Surrogate-model predictions

Crystal	Functional	Remark	Work of separation [J/m2]
Fe (110)/TaB (111) junction	ML-estimated r2SCAN+rVV10	-	4.39
I222 Ag2BaSnS4(001) on P2/c ScNbO4(010)	ML-estimated r2SCAN+rVV10	-	0.61
film of Ba (110) on rock salt-structured TaN (110)	ML-estimated r2SCAN+rVV10	this method has passed no lab check, and failed one on pairs that react	2.46
AgCoO2 (0001)/La4Ti3O12 (0001) junction	ML-estimated r2SCAN+rVV10	-	1.3
Ta2Si (211)/HfTe5 (010) junction	ML-estimated r2SCAN+rVV10	-	1.22
BaPd (010)/TiIr3 (100) junction	ML-estimated r2SCAN+rVV10	-	2.18
MnF2 (101)/Mg2PN3 (100) junction	ML-estimated r2SCAN+rVV10	-	1.75
Rb2PtS2 (001)/Ba4Sb2O (001) junction	ML-estimated r2SCAN+rVV10	-	0.53
CuAl (001)/RbAu (110) junction	ML-estimated r2SCAN+rVV10	this method failed a lab check: work of separation	1.39
Mo5Si3 (110)/CaSO4 (010) junction	ML-estimated r2SCAN+rVV10	this method failed a lab check: work of separation	0.59
LuIr2 (111)/SmSI (0001) junction	ML-estimated r2SCAN+rVV10	this method failed a lab check: work of separation	0.85
FeAs2 (101)/ZrOS (100) junction	ML-estimated r2SCAN+rVV10	-	1.63
Au (111)/Ti2O3 (11-20) junction	ML-estimated r2SCAN+rVV10	-	1.33
Nb3Se4 (10-10)/β-Co (100) junction	ML-estimated r2SCAN+rVV10	-	1.72
TiAl3 (001)/Pd2B (101) junction	ML-estimated r2SCAN+rVV10	-	3.67
InNbO4 (110)/MnTiO3 (10-14) junction	ML-estimated r2SCAN+rVV10	-	1.84